Every entry in this file is a machine-learned estimate of what the listed functional would return, not a calculated or measured result. Some random noise has been added.

Within the estimated HSE approximation, the E_bind for neutral pair from neutral constituents (isolated defects minus complex) for Ag on Ge's site next to interstitial B in zinc-blende SiGe (F-43m, an ordered alloy) takes the value 2.85 eV.
Density functional theory with estimated HSE puts the pairing energy (neutral pair from neutral constituents, > 0 is attractive) for the Br-Y pair (Br_Si–Y_Si) in silicon-I at about 3.4 eV.
With estimated HSE, the binding energy (positive if they attract) (between neutral defects) for an In$_{\mathrm{Ge}}$-Li$_{\mathrm{i}}$ pair in zinc blende GeSi (F$\bar{4}$3m, alloy in an ordered configuration) is 1.67 eV.
Question: For Au on Ge's site next to interstitial Cl in diamond-cubic Ge (Fd-3m), what is the association energy (neutral pair from neutral constituents, energy released on pairing) in estimated HSE? Answer: about 0.7 eV.
For reference, the estimated HSE total binding energy for a vacancy with three S and one Sn on neighbouring lattice sites in diamond-cubic Ge (Fd-3m) (remark: all defects neutral) is 6.68 eV.
If you need the interstitial binding energy (relative to the existing neutral cluster and a distant neutral interstitial, positive if bound) for the defect in Si-I made by adding an interstitial scandium atom to the As2V cluster, estimated HSE gives 3.3 eV.
Density functional theory with estimated HSE puts the total complex binding energy (summed formation energies of the neutral constituents minus that of the neutral cluster) for the Si3SV complex in diamond-cubic Ge at about 1.8 eV.
Note on Re on Ge's site next to interstitial Cr in zinc-blende SiGe (F-43m, an ordered alloy): binding energy for neutral pair from neutral constituents (isolated defects minus complex) with estimated HSE is 2.01 eV.
Estimated HSE puts the trapping energy (energy released when the neutral cluster binds one more neutral interstitial) for the Au_i defect bound to the Ga3V complex in diamond-cubic germanium (Fd-3m) at about 4.8 eV.
